compound	space group	system	method	remark	result
β-Ga2O3/β-Al1.25Ga0.75O3 heterojunction, pseudomorphic on β-Al0.25In0.25Ga1.5O3(010)	-	-	an ML model of a dielectric-dependent hybrid+SOC	this method failed a lab check	valence band offset of β-Ga2O3 with respect to β-Al1.25Ga0.75O3 0.08 eV
Ti24Sb2O53	C2	neutral missing O atom, O-rich	ML-r2SCAN+U	-	E_f 1.80 eV
FeRbN2	Fd-3m	-	ML-DFT (r2SCAN)	-	bulk resistivity at room temperature 60 μΩ-cm
Co4Se(100) surface	P-421c	-	ML-r2SCAN+rVV10	-	surface formation energy 1.25 J/m2
NiY2Te(210) surface	P21/m	-	an ML model of the study of adsorption in HSE06 (starting from r2SCAN's structures)	-	DFT-HSE06 adsorption energy of atomic oxygen -2.20 eV
HfCu2Ba2S5	Cccm	-	ML-hybrid DFT (HSE06)	-	E_f -1.62 eV atom⁻¹
C4H18Ga10N2	C2/c	-	ML-hybrid DFT (HSE06)	-	predicted band gap 3.45 eV
TmMgCuSnSe4	P-1	-	ML-DFT (r2SCAN)	-	m_h* 0.74 m_e
ZrO2-TiO2-Nb2O5-Ta2O5 glass (molar ratio 45.9:44.8:4.4:4.9)	-	-	ML-r2SCAN+rVV10	a learned potential made the glass	formation energy per atom (E_form) -3.39 eV atom⁻¹
Sn6Co14K18Se9O32	Ia-3	Sn vacancy hopping, ion charge: 3, path: the easiest	ML-r2SCAN on a learned potential's paths	-	activation energy for migration 2.13 eV
ordered Ga0.75Al0.25N	P-43m	Al diffusing interstitially, ion charge: 3, path: the easiest	ML-HSE06 on a learned potential's paths	-	activation energy for migration 2.08 eV
I4/mcm Mo5Si3(110) on Pnma SnS(100)	-	-	ML-r2SCAN+rVV10	this method failed a lab check	work of separation 1.71 J/m2
Be3HgO4(20-1) surface	Cm	-	ML-DFT (r2SCAN)	-	surface formation energy 0.78 J/m2
Se54Sb21Te17Si8 glass	-	-	ML-hybrid DFT (HSE06)	a learned potential made the glass	predicted E_g excluding tail states 1.72 eV
PdRuZr4	P4/mmm	-	ML-DFT (r2SCAN)	-	predicted band gap 0.00 eV
Al2FeSm	Cc	-	ML-r2SCAN+rVV10	-	E_f -0.34 eV atom⁻¹
chalcopyrite MgGeSb2	-	-	ML-HSE06 with spin-orbit coupling where it matters, over all directions	-	average electron effective mass 0.187 m_e
ZnO(0001) with a Lu5Si3 overlayer	-	-	ML-r2SCAN with HSE06 band edges	this method failed a lab check	electron barrier height -0.36 eV
Li2Rb2B2O5	P-3c1	-	ML-hybrid DFT (HSE06)	-	electronic dielectric constant 2.44
HfO2-SiO2-TiO2 glass (molar ratio 57:38:5)	-	-	ML-r2SCAN+rVV10	a learned potential made the glass	formation energy per atom (E_form) -3.38 eV atom⁻¹
GeCo7	P4/mmm	-	ML-DFT (r2SCAN)	-	bulk resistivity at room temperature 12.5 μΩ-cm
KHo(SO4)2·H2O	P21/c	-	ML-DFT (r2SCAN)	-	m_h* 21.1 m_e
hexagonal LaZn5(10-10)/cubic GaP(110) stack	-	-	ML-r2SCAN+rVV10 with HSE06 band edges	this method failed a lab check	electron barrier height 1.18 eV
orthorhombic perovskite SrRuO3(100)/monoclinic In2Ge2O7(110) junction	-	-	ML-r2SCAN+rVV10	this method failed a lab check	work of separation 1.75 J/m2
amorphous La77Bi14Ti9 oxide	-	-	ML-r2SCAN+rVV10	a learned potential made the glass	modulus of elasticity 73 GPa
Mg3InNi2P6W(001) surface	C2/m	-	ML-DFT (r2SCAN)	-	electron work function 4.46 eV
IrNi	P4/mmm	Ni diffusing interstitially, path: the easiest	ML-r2SCAN on a learned potential's paths	-	activation energy for migration 0.43 eV
MgS/Al0.0625Ga0.9375As heterojunction, pseudomorphic on GaAs(001)	-	-	ML-HSE06+SOC	this method failed a lab check	valence band offset of MgS with respect to Al0.0625Ga0.9375As -2.40 eV
Ga10Cu2Gd(011) surface	Cmcm	-	ML-DFT (r2SCAN)	-	electron work function 4.22 eV
Tl(0001)/rock salt-type LiCl(001) interface	-	-	ML-r2SCAN+rVV10 with HSE06 band edges	-	electron barrier height 3.33 eV
BeCu2SiS4	Pmn21	-	ML-r2SCAN+rVV10	-	m_h* 0.93 m_e
NaNb0.75Sb0.25O3/KNb0.75Sb0.25O3 heterojunction, pseudomorphic on SrTiO3(001)	-	-	an ML model of a dielectric-dependent hybrid+SOC	this method failed a lab check	conduction band offset of KNb0.75Sb0.25O3 with respect to NaNb0.75Sb0.25O3 -0.41 eV